Rough figures, taken from calculations and perturbed at random

* corundum (Al2O3), Mg_Al-Mg_Al pair: approximate HSE06 binding energy Eb ((Mg_Al-Mg_Al) (q = +1) from Mg_Al (q = 0) + Mg_Al (q = +1), > 0 is attractive) -0.35 eV
* wurtzite AlN (P63mc), B on Al's site next to interstitial H: approximate HSE06 binding energy Eb (neutral pair from neutral constituents, > 0 is attractive) 0.97 eV
* 3C-SiC (F-43m), B on Si's site next to C on Si's site: approximate HSE06 binding energy Eb (neutral pair from neutral constituents, > 0 is attractive) 0.61 eV
* GaN, Sn_Ga-P_N pair: approximate HSE06 binding energy Eb ((P_N-Sn_Ga) (q = +1) from P_N (q = 0) + Sn_Ga (q = +1), > 0 is attractive) -0.38 eV
* Si, Te_Si-Bi_Si pair: approximate HSE06 binding energy Eb ((Bi_Si-Te_Si) (q = +3) from Bi_Si (q = +1) + Te_Si (q = +2), > 0 is attractive) -0.89 eV
* bixbyite In2O3, N_O-Hf_In pair: approximate HSE06 binding energy Eb (EF at the CBM, > 0 is attractive) 0.59 eV
* monoclinic ordered Hf0.5Zr0.5O2 (Pc, no. 7), La_Hf-Al_Hf pair, alloy with ordered site occupancy: approximate HSE06 (remark: the host may rearrange around Al_Hf–La_Hf(0)) binding energy Eb ((Al_Hf-La_Hf) (q = 0) from Al_Hf (q = 0) + La_Hf (q = 0), > 0 is attractive) 1.46 eV
* m-HfO2, W_Hf-Ba_Hf pair: approximate HSE06 (remark: the host may rearrange around Ba_Hf–W_Hf(+3); the host may rearrange around Ba_Hf(+1); a lower state of Ba_Hf(+1) may be missing) binding energy Eb ((Ba_Hf-W_Hf) (q = +3) from Ba_Hf (q = +1) + W_Hf (q = +2), > 0 is attractive) -0.68 eV